Values estimated by a neural network (not simulated directly).

With ML-r2SCAN+rVV10, we obtain for Mn2ZnSnSbAs2 in P3m1 (remark: without LO-TO splitting) a maximum zone-center phonon frequency (no LO-TO splitting) of 233 cm^-1. Calculations on the (112) surface of La2W2N5 (lanthanum tungsten nitride) in No. 123 with ML-r2SCAN yield a work function Φ of 3.18 eV. With ML-r2SCAN, we obtain for As in the Mo matrix (T = 500 K) a grain boundary segregation free energy of -1.27 eV. Calculations on a neutral gallium vacancy (V_Ga) in HfAuGa intermetallic in No. 62 (Ga-rich) with ML-r2SCAN yield a ΔEf of 2.05 eV. With ML-r2SCAN, we obtain for ordered V3Sn0.5Ge0.5 in No. 38 a plasma frequency of 2.08 eV. Calculations on Bi5Nb3N8 in R-3m with ML-r2SCAN yield an electron-phonon resistivity at 300 K of 39.5 μΩ-cm. Calculations on non-crystalline La0.62Ti0.25Sr0.13O1.56 with ML-r2SCAN+rVV10 (remark: a learned potential made the glass) yield a Young's modulus of 80 GPa. Calculations on YHf11 intermetallic in No. 191 with ML-r2SCAN yield a shear modulus μ of 60 GPa. With ML-r2SCAN+rVV10, we obtain for the (101) surface of LaVO4 (lanthanum vanadium oxide) in No. 141 a VBM depth below vacuum of 5.62 eV. Calculations on NiSb on top of HfSiO4 with ML-r2SCAN (remark: a learned potential made the glass; this method failed a lab check) yield an effective work function of 4.89 eV. Calculations on EuTiTl2Ag6O10 in No. 164 with ML-r2SCAN (remark: without LO-TO splitting) yield a maximum zone-center phonon frequency (no LO-TO splitting) of 614 cm^-1. With ML-HSE06, we obtain for As on Se's site in LiGa2AsSe2 in I-4m2 (remark: further charges may be stable) a (-1/0) CTL above the VBM of 0.79 eV. Calculations on a lanthanum-for-mercury substitution (La_Hg) in HgBeSe2 (mercury beryllium selenide) in No. 33 (Δμ at the growth limit of lowest defect ΔHf) with ML-r2SCAN with HSE06 band edges (remark: further charges may be stable) yield a formation energy with the Fermi level at midgap of 1.46 eV. Calculations on amorphous Si50B29C21 at 2.666 g/cm³ with ML-r2SCAN+rVV10 (remark: a learned potential made the glass) yield a formation energy per atom of 0.28 eV per atom. Calculations on Fm-3m Cu(100) on P-3m1 MgO2H2(0001) with ML-r2SCAN+rVV10 (remark: this method failed a lab check) yield an interface separation energy of 0.41 J/m². Calculations on Ga3O3N in No. 46 with ML-r2SCAN yield a r2SCAN-BTE orientationally averaged lattice thermal conductivity at 300 K in the isotopically pure limit of 25.8 W m⁻¹ K⁻¹. Calculations on ScCoO3 (scandium cobalt oxide) in No. 163 with ML-r2SCAN, without spin-orbit coupling, over all directions yield a conduction-band effective mass of 2.34 m0. With an ML model of the study of adsorption in HSE06 (starting from r2SCAN+rVV10's structures), we obtain for a Zr2Zn3SiP9Au21(001) slab in No. 107 a ΔE_ads(CO) at the HSE06 level of -0.36 eV. With ML-r2SCAN, we obtain for non-crystalline Ni0.47Si0.34B0.19 (remark: a learned potential made the glass) a formation energy per atom of -0.18 eV per atom. Calculations on the CrP2S7 bilayer with ML-r2SCAN+rVV10 (remark: this method failed a lab check) yield a separation work of 0.222 J/m². Calculations on ZrZnGe (zirconium zinc germanide) in No. 129 with ML-r2SCAN yield a shear modulus μ of 62 GPa. Calculations on NaAsTeO6 in No. 149 with ML-r2SCAN yield a conduction-band effective mass of 0.51 m0. Calculations on KCrV2O7 (potassium chromium vanadium oxide) in No. 13 with ML-r2SCAN+U (remark: without LO-TO splitting) yield a maximum zone-center phonon frequency (no LO-TO splitting) of 988 cm^-1. Calculations on the (0001) surface of Ba3In2Ga4 intermetallic in No. 156 with ML-r2SCAN yield a work function Φ of 1.93 eV. Calculations on the (10-11) surface of Sc8Se in P-62m with ML-r2SCAN yield a work function Φ of 3.21 eV. Calculations on the (110) surface of Ag2ZnO2 in C2/c (from the bulk band edges) with ML-HSE06 yield a VBM depth below vacuum of 5.78 eV. With ML-r2SCAN with HSE06's shift, we obtain for amorphous Si67Ca27Mg6 oxide (remark: a learned potential made the glass; this method failed a lab check) an estimated optical band gap Eg from the Tauc plot of 6.58 eV. Calculations on LiCs2In3F12 (lithium cesium indium fluoride) in No. 14 with ML-r2SCAN+rVV10 yield a shear modulus μ of 21.0 GPa. Calculations on AlZnCrTe2S8 in No. 20 with ML-r2SCAN yield a static dielectric constant of 13.1. Calculations on Ca21Sn9C4N2 in No. 215 with ML-r2SCAN yield a compression modulus of 45.4 GPa. With ML-r2SCAN+U and HSE06, we obtain for Mn3CuNiO8 (manganese copper nickel oxide) in No. 12 a static dielectric constant of 11.6. Calculations on a neutral vanadium vacancy (Vac_V) in V2Pd3Zn intermetallic in No. 123 (V-rich) with ML-r2SCAN yield a ΔEf of 1.85 eV.